Estimated by a model fitted to DFT

crystal; case; theory; remark; trap level E_t − E_v (3+/2+) [eV]
baddeleyite-type HfO2; substitutional S on the O site paired with vanadium at an interstitial site; ML-estimated HSE; shallow levels aren't counted; 2.51